Machine-learning estimates, not calculations

compound; functional; ideal work of separation [J/m²]
cubic Pd16S7(110) deposited on cubic Fe(110); ML-predicted r2SCAN+rVV10; 3.42
marcasite-type CuSe2(010) deposited on rhombohedral LaCuO3(01-12); ML-predicted r2SCAN+rVV10; 0.98